Neural-network predictions for possibly hypothetical materials (not first-principles results).

Q: What does ML-HSE06 give for Cs on Pa's site in CsNaPaS3 (space group P21/m) (remark: further charges may be stable)?
A: The (0/-) defect level above the top of the valence band is 0.82 eV.

Q: What does ML-r2SCAN give for an orthorhombic Si(001) slab (space group Pbam) (from the bulk band edges)?
A: The ionization potential is 4.90 eV.

Task: estimate the ML-r2SCAN result for orthorhombic Pd2NbZn (space group Imm2).
Answer: elastic shear modulus 64 GPa

Task: estimate the ML-r²SCAN+rVV10 result for the (10-10) surface of CuSc2GaO5 (space group P-6m2) (from the bulk band edges).
Answer: ionization potential 4.99 eV

Q: What does ML-HSE06 + SOC give for a Ge1−xSnx (x = 0.03125)/Si1−xGex (x = 0.3125) heterostructure grown on Si(001) (remark: this method failed a lab check)?
A: The valence band offset of Ge0.96875Sn0.03125 with respect to Si0.6875Ge0.3125 is 0.81 eV.

Q: What does ML-r2SCAN give for monoclinic C16H12CuN8 (space group C2/c)?
A: The bulk modulus K is 14.6 GPa.

Q: What does ML-r2SCAN give for a tetragonal CsErMo2O8(100) slab (space group I-4)?
A: The surface energy per unit area is 0.49 J m⁻².

Q: What does ML-r2SCAN give for Y on ZnO(10-10)?
A: The specific interfacial energy is -7.10 J m⁻².